Q: What does ML-r²SCAN give for LaNbF7 [P21]?
A: The Poisson's ratio (μ) is 0.306.

Task: estimate the ML-r²SCAN result for AgNTi3 [Pm-3m].
Answer: Poisson's ratio (μ) 0.255

Task: estimate the ML-r²SCAN result for Co2CrNPt [P4/mmm].
Answer: Poisson's ratio (μ) 0.291

Task: estimate the ML-r²SCAN result for InO2Sc [R-3m].
Answer: Poisson's ratio (μ) 0.279